Estimated by a model fitted to DFT

We ran estimated HSE06 on a vacancy on the Si site paired with a Mn_i interstitial in silicon (remark: shallow levels aren't counted) and found that its distance of the 0/-1 level below the conduction band is 0.25 eV.

We ran ML-predicted HSE06 on a Na atom occupying an In site beside La in place of one In atom in zinc-blende InP and found that its binding energy of the complex formed via La_In(0) + Na_In(-1) → La_In–Na_In(-1) is 0.11 eV.

We ran surrogate HSE06 on manganese on the zinc site next to tantalum replacing a zinc atom in wurtzite ZnO and found that its binding energy for Mn_Zn(0) + Ta_Zn(+3) → Mn_Zn–Ta_Zn(+3) is 0.24 eV.

We ran surrogate HSE06 on the Ti_Hf-N_i pair in hafnon, HfSiO4 and found that its energy lowering upon pairing, Ti_Hf(0) + N_i(+1) → Ti_Hf–N_i(+1) is 0.78 eV.

We ran ML-predicted r2SCAN on Au_Si + V_Si complex, q = +1 in SiC (3C) and found that its migration barrier is 4.44 eV.

We ran estimated HSE06 on a complex of Sn substituting for Si and an O vacancy in zircon-type ZrSiO4 and found that its E_B (neutral) is 1.92 eV.

We ran ML-predicted HSE06 on Si on Al's site next to Ti on Al's site in theta-Al2O3 [C2/m] (remark: shallow levels aren't counted) and found that its thermodynamic 0/-1 level above the valence band is 6.47 eV.

We ran estimated HSE06 on Se replacing an O atom beside a B_Si substitution in orthorhombic Si2N2O and found that its defect-pair binding energy for B_Si(0) + Se_O(+1) → B_Si–Se_O(+1) is 2.71 eV.

When Be on the W sublattice with one Al atom in place of a host W atom as its nearest neighbour in bulk 2H-WSe2 is calculated with surrogate HSE06 (remark: shallow levels aren't counted), the -1/-2 level, VBM-referenced is 0.63 eV.

We ran estimated HSE06 on a complex of the Hf vacancy and interstitial Ni in monoclinic HfO2 and found that its stabilization energy of the pair in v_Hf(-4) + Ni_i(0) → v_Hf–Ni_i(-4) is 2.06 eV.

We ran surrogate HSE06 on a nearest-neighbor pair of interstitial F and Be replacing a Mo atom in bulk 2H-MoS2 (remark: shallow levels aren't counted) and found that its -1/-2 charge-state transition energy above the VBM is 0.86 eV.

We ran estimated HSE06 on a Zr_Si substitution beside a C_N substitution in β-Si3N4 [P63/m] and found that its binding energy (positive if they attract) (C_N(-1) + Zr_Si(-1) → C_N–Zr_Si(-2)) is -1.01 eV.